Estimated by a model fitted to DFT

[ML-estimated r2SCAN+rVV10] In(001)/Pt₂Ge₃(001): work of separation W_sep = 1.7 J m-2
[ML-estimated r2SCAN+rVV10] RbTbSe₂(0001)/InP(111)B: work of separation W_sep = 0.5 J m-2
[ML-estimated r2SCAN+rVV10] NiAl(110) on Bi2O3(010) (bismite structure) (remark: this method failed a lab check: a work of adhesion's change between two substrates): work of separation W_sep = 0.9 J m-2
[ML-estimated r2SCAN+rVV10] Cs(100)/ZnTe(100) (remark: this method failed a lab check: work of separation): work of separation W_sep = 1 J m-2
[ML-estimated r2SCAN+rVV10] ZrH₂(101)/Nb₅Si₃(101): work of separation W_sep = 2.6 J m-2
[ML-estimated r2SCAN+rVV10] Cu₃Ge(100)/Ti₂AlN(0001): work of separation W_sep = 4.1 J m-2
[ML-estimated r2SCAN+rVV10] Pt₃Ge₂(001)/HfTe₃(001): work of separation W_sep = 0.6 J m-2
[ML-estimated r2SCAN+rVV10] Au(100)/MnTe(10-10) (remark: this method failed a lab check: work of separation): work of separation W_sep = 1.1 J m-2
[ML-estimated r2SCAN+rVV10] Mn₂Au(001)/Na(110): work of separation W_sep = 1.4 J m-2
[ML-estimated r2SCAN+rVV10] RbDyO₂(10-14)/RbHoO₂(10-14): work of separation W_sep = 1.5 J m-2
[ML-estimated r2SCAN+rVV10] Fm-3m Cu(111) on Pbcn AlTaO4(010) (remark: this method failed a lab check: work of separation): work of separation W_sep = 1 J m-2
[ML-estimated r2SCAN+rVV10] Tc(10-10)/ThTe(110): work of separation W_sep = 2.9 J m-2
[ML-estimated r2SCAN+rVV10] HfSi₂(021)/RbHoS₂(10-14) (remark: this method failed a lab check: work of separation): work of separation W_sep = 0.7 J m-2
[ML-estimated r2SCAN+rVV10] CsBr(110)/ScTaO₄(110): work of separation W_sep = 0.4 J m-2
[ML-estimated r2SCAN+rVV10] Cmcm ScGe(010) on I41/a SrZnF4(001) (remark: this method failed a lab check: work of separation): work of separation W_sep = 1.2 J m-2
[ML-estimated r2SCAN+rVV10] Pnma Ni2Si(100) on P4/nmm Ba2OTe(001) (remark: this method failed a lab check: work of separation): work of separation W_sep = 1.3 J m-2
[ML-estimated r2SCAN+rVV10] hexagonal NbN(10-11)/ZnSe(110) (remark: this method failed a lab check: work of separation): work of separation W_sep = 2.1 J m-2
[ML-estimated r2SCAN+rVV10] CaAgP(0001)/PtS(100): work of separation W_sep = 2 J m-2
[ML-estimated r2SCAN+rVV10] CoSi₂(110)/LaRhO₃(100) (remark: this method failed a lab check: work of separation): work of separation W_sep = 3.8 J m-2
[ML-estimated r2SCAN+rVV10] Pd(001) on HfGeO₄(112) (remark: this method failed a lab check: a work of adhesion's change between two substrates): work of separation W_sep = 1.7 J m-2
[ML-estimated r2SCAN+rVV10] IrGe(001)/AlB2-type YSi₂(10-11): work of separation W_sep = 2.6 J m-2
[ML-estimated r2SCAN+rVV10] NdHg(111)/SrZn₂P₂(0001) (remark: this method failed a lab check: work of separation): work of separation W_sep = 1.6 J m-2
[ML-estimated r2SCAN+rVV10] P6/mmm TaB2(10-11) on Pm-3m LuPd(110): work of separation W_sep = 2.9 J m-2
[ML-estimated r2SCAN+rVV10] P6/mmm YbSi2(10-11) on Amm2 KNbO3(010) (remark: this method failed a lab check: work of separation): work of separation W_sep = 1.4 J m-2
[ML-estimated r2SCAN+rVV10] PdGe(011)/Ru₄Si₃(001): work of separation W_sep = 2.5 J m-2
[ML-estimated r2SCAN+rVV10] In(001)/rhombohedral MoS₂(0001) (remark: this method failed a lab check: work of separation): work of separation W_sep = 0.4 J m-2
[ML-estimated r2SCAN+rVV10] Cu₃Au(111) on RuO₂(110) (remark: this method has passed no lab check, and failed one on pairs that react): work of separation W_sep = 1.7 J m-2
[ML-estimated r2SCAN+rVV10] TaB₂(10-12)/SiB₃(100) (remark: this method failed a lab check: work of separation): work of separation W_sep = 3.9 J m-2
[ML-estimated r2SCAN+rVV10] P4/nmm HfSiS(001) on Pnma Ca2Si(001) (remark: this method failed a lab check: work of separation): work of separation W_sep = 0.8 J m-2
[ML-estimated r2SCAN+rVV10] Pnma CoB(110) on F-43m GaP(100) (remark: this method failed a lab check: work of separation): work of separation W_sep = 2.6 J m-2
[ML-estimated r2SCAN+rVV10] Pd₂B(101)/AlPO₄(10-10) (remark: this method failed a lab check: work of separation): work of separation W_sep = 0.8 J m-2
[ML-estimated r2SCAN+rVV10] Fm-3m Rh(100) on P6/mmm YSi2(10-11): work of separation W_sep = 4.6 J m-2